Machine-learning estimates, not calculations

Compound & Space group & System & Theory & Remark & Result \\
\hline
θ-Al2O3 & - & Sc substituting for Al immediately neighbouring an interstitial C atom & surrogate HSE06 & shallow levels aren't counted & thermodynamic charge transition level (0/-1) from the valence band 4.62 eV \\
wurtzite ZnO & P63mc & As on Zn's site next to Sc on Zn's site & ML-predicted HSE06 & shallow levels aren't counted & thermodynamic +4/+3 level above the valence band 0.73 eV \\
zinc-blende GaAs & - & nearest-neighbor pair of a C_i interstitial and a F_As substitution & estimated HSE06 & shallow levels aren't counted & transition level above valence band (+2/+1) 0.25 eV \\
Si-I & - & Ag on the Si sublattice adjacent to one P atom in place of a host Si atom & ML-HSE06 & shallow levels aren't counted & thermodynamic 0/-1 level above the valence band 0.85 eV \\
HfZrO4 & Pc & Se-on-O substitution with one La atom in place of a host Hf atom as its nearest neighbour, an ordered alloy & ML-predicted HSE06 & shallow levels aren't counted & transition level above valence band (-1/-2) 5.47 eV \\
2H-WS2 & P63/mmc & one Al atom in place of a host W atom paired with substitutional Nb on the W site at nearest-neighbour distance & ML-HSE06 & shallow levels aren't counted & -1/-2 level, VBM-referenced 0.33 eV \\
monoclinic HfO2 & - & Mn atom at an interstitial site beside substitutional W on the Hf sublattice & ML-HSE06 & shallow levels aren't counted & transition level for 0/-1 relative to the VBM 4.28 eV \\
wurtzite AlN & - & complex of an Ag atom occupying an Al site and a Li atom occupying an Al site & surrogate HSE06 & shallow levels aren't counted & thermodynamic charge transition level (-3/-4) from the valence band 3.54 eV \\
β-Ga2O3 & C2/m & Si on the Ga sublattice directly beside the Fe_Ga substitutional defect & ML-estimated HSE06 & shallow levels aren't counted & transition level above valence band (+1/0) 3.34 eV \\
cubic Y2O3 & Ia-3 & one Cu atom in an interstitial position directly beside the Hf_Y substitutional defect & ML-estimated HSE06 & shallow levels aren't counted & transition level for -1/-2 relative to the VBM 5.64 eV \\
zircon-type ZrSiO4 & - & Y on the Si sublattice with F on the O sublattice as its nearest neighbour & ML-HSE06 & shallow levels aren't counted & transition level above valence band (0/-2) 5.78 eV \\
wurtzite GaN & - & nearest-neighbour pair of the B_Ga substitutional defect and a single O interstitial & surrogate HSE06 & shallow levels aren't counted & location of ε(+2/+1) above the valence band edge 0.17 eV \\